Al₄Cu₃Ni₄SnPt₃ (R3m) was studied in ML-DFT (r2SCAN), where its longitudinal speed of sound equals 4.81 km s⁻¹.